Machine-learning estimates, not calculations

Task: estimate the ML-HSE06 result for N at a site normally held by P next to an interstitial Ni atom in zinc-blende GaP.
Answer: binding energy of the neutral pair 0.29 eV

Q: What does surrogate HSE06 give for the Sn_Hf-Te_O pair in monoclinic HfO2 (remark: shallow levels aren't counted)?
A: The +2/0 charge-state transition energy above the VBM is 1.89 eV.

Task: estimate the ML-predicted HSE06 result for C substituting for Ca paired with a N atom at an interstitial site in cubic CaF2.
Answer: association energy for C_Ca(0) + N_i(-1) → C_Ca–N_i(-1) 2.67 eV

Task: estimate the surrogate HSE06 result for Be at an interstitial site directly beside a single F atom replacing C in 4H-SiC (remark: shallow levels aren't counted).
Answer: transition level above valence band (+1/0) 2.35 eV

Q: What does ML-predicted HSE06 give for the H_i-Mn_i pair in diamond cubic Si (space group Fd-3m) (remark: shallow levels aren't counted)?
A: The +1/0 thermodynamic level below the CBM is 0.47 eV.

Q: What does surrogate HSE06 give for a sodium atom occupying a zirconium site paired with yttrium in place of one hafnium atom in HfZrO4 (space group Pc) (an ordered alloy) (remark: shallow levels aren't counted)?
A: The +1/0 transition level relative to the CBM (downward) is 5.01 eV.

Task: estimate the estimated HSE06 result for the Sn_B-Te_As complex in zinc-blende BAs.
Answer: binding energy evaluated at the valence band's top -0.84 eV

Q: What does surrogate HSE06 give for a single Ga atom replacing Al in the first coordination shell of the Sc_Al substitutional defect in theta-Al2O3?
A: The pair binding energy for a Fermi level at the conduction band's bottom is 0.01 eV.

Q: What does ML-HSE06 give for the nearest-neighbour configuration of As substituting for Y and the Si-on-Y substitution in cubic Y2O3 (space group Ia-3) (remark: shallow levels aren't counted)?
A: The -3/-5 ionization level above the VBM is 5.66 eV.

Q: What does estimated HSE06 give for W at a Zn site paired with a H atom at an interstitial site in zinc-blende ZnS?
A: The neutral complex dissociation energy is 1.81 eV.

Q: What does ML-estimated HSE06 give for Al at a site normally held by Ga and Ca on the Zn sublattice side by side in crystalline InGaZnO4, with Ga and Zn ordered in rows (remark: shallow levels aren't counted)?
A: The depth of the +1/0 level below the CBM is 2.9 eV.

Task: estimate the ML-predicted r2SCAN result for interstitially diffusing C with charge 0 in Si2N2O (orthorhombic).
Answer: migration barrier 1.92 eV